Estimates, from a fitted model

Columns: ML-estimated linear thermal expansion coefficient [10⁻⁶/K]; ML-estimated Debye temperature [kelvin]
Co2.72Zn0.28O4 is 9.1 547
Al3Er0.5Zr0.5 is 13.8 481
Cs₂Zr₂O₅ is 13.0 297
Rh₄SiC₄ is 8.0 430
Co₀.₄Cu₀.₆ is 15.9 377
Rb₅Sm₃Tl₂Mo₆O₂₈ is 15.4 250
Y₀.₈₅Zr₀.₁₅ is 8.9 239
LiB6 is 8.1 1141
Sc₂S is 12.4 434
NaYMnWO₆ is 10.4 420
CaCu₃Ti₃.₈Fe₀.₂S₁₂ is 13.1 363
PtMg₄ is 18.0 294
Ga₆P is 14.8 288
Tb6Ga10SiO26 is 7.7 494
AgSc(WO₄)₂ (No. 15) is 8.6 327
MgSeO₄ is 12.5 482